Estimates from a network trained on simulations

Formula; Symmetry; System; Theory; Remark; Result
amorphous Hf62Mg26Zr12 oxide; -; -; ML-r²SCAN with HSE06's shift; "a learned potential made the glass; this method failed a lab check"; predicted Tauc optical gap 5.48 eV
Ga2InN3; Cmc21, orthorhombic; Fe atom occupying a Ga lattice site (FeGa); ML-HSE06; further charges may be stable; ε(1+/0) − E_v 0.14 eV
O7Si2Te; P-31c, trigonal; -; ML-r²SCAN+U; -; bulk elastic modulus 74 GPa
amorphous Si57Mo35B8 oxide; -; -; ML-r²SCAN+rVV10; a learned potential made the glass; density 3.14 g/cc
amorphous SiYAlOxNy (Si:Y:Al = 49:44:7, O:N = 83:17); -; -; ML-r²SCAN; a learned potential made the glass; ΔE_form -2.99 eV per atom
Pd3Sn2Te2; P21/c, monoclinic; -; ML-HSE06; -; predicted electronic band gap 0.00 eV
hexagonal Ti(0001) grown on NaBSe2(01-12) [R-3m]; -; -; ML-r²SCAN+rVV10; this method failed a lab check; work of separation W_sep 2.40 J/m²
AgFeO6S2 (100); Pna21, orthorhombic; from the bulk band edges; ML-r²SCAN+U; -; VBM depth below vacuum 7.84 eV
Sc4CdHgSe8; P1; -; ML-r²SCAN; -; directionally averaged lattice thermal conductivity κ_l at 300 K for a monoisotopic composition (Peierls–Boltzmann equation, r2SCAN) 1.28 W/(m K)
O12Ti3W2; C2/c, monoclinic; -; ML-r²SCAN; -; modulus of elasticity in shear 61 GPa
amorphous Sb34Se34Sn6Te26; -; -; ML-r²SCAN+rVV10; a learned potential made the glass; per-atom formation energy -0.13 eV per atom
Sc4Pt2AgGa; P4/mmm; -; ML-r²SCAN; -; plasma energy 4.69 eV
Al alloyed with Zr (T = 700 K); -; -; ML-r²SCAN; -; GB segregation free energy -0.43 eV
wurtz-stannite CdLi2S4Sn; -; vacancy on the Sn sublattice (VSn), in the growth limit that most favours this defect; ML-r²SCAN with HSE06 band edges; further charges may be stable; formation energy with the Fermi level at midgap 2.50 eV
amorphous In0.33Pb0.32Sn0.23Ga0.12O1.455; -; -; ML-r²SCAN; a learned potential made the glass; ε(0) 17.2
Er6Al11BN18; Pm; Al vacancy; ML-r²SCAN with HSE06 band edges; "further charges may be stable; 4f levels left out"; ε(1+/0) − E_v 1.14 eV